Properties predicted by machine learning for known or invented materials

With ML-r2SCAN, we obtain for the Ca2InF7 (0 1 0) surface [P2_1/c, no. 14] an IP of 8.78 eV.
Calculations on melt-quenched amorphous Si5As38Se57 (at.%) with ML-r²SCAN+D3 (remark: a learned potential made the glass) yield a formation energy per atom of -0.08 eV/atom.
With ML-r²SCAN with HSE06 band edges, we obtain for Hf4CuSi4 on GaAs(001) (remark: this method failed a lab check) an n-type Schottky barrier of 0.56 eV.
With ML-r2SCAN, we obtain for the Y2Hf6C7 (1 0 0) surface [Fm-3m, no. 225] an O adsorption energy (r2SCAN) of -2.62 eV.
Calculations on NaLa3Te4 [I4/mmm, no. 139] with ML-r²SCAN+rVV10 yield a plasma frequency ωp of 3.47 eV.
With ML-r2SCAN, we obtain for YBeGaHgTe5 [P-1, no. 2] a clamped-ion dielectric permittivity ε(∞) of 9.1.
With ML-PBEsol+U, we obtain for Zn2Co3O8 [P4_332, no. 212] a clamped-ion dielectric permittivity ε(∞) of 9.3.
With ML-r²SCAN with hybrid band edges, we obtain for GaN with an amorphous Ge0.7Hf0.3S2 overlayer (remark: a learned potential made the glass; this method failed a lab check) a conduction band offset (barrier for electrons) of 1.31 eV.